Crystal  Symmetry  Method  Remark  Result
tetragonal YSi$_{2}$(001)/Ca$_{3}$WO$_{6}$(001)  -  ML-r2SCAN+rVV10  this method failed a lab check  work of separation 1.45 J/m²
SbSO$_{4}$  C2, No. 5  ML-r2SCAN meta-GGA  -  electronic permittivity 3.71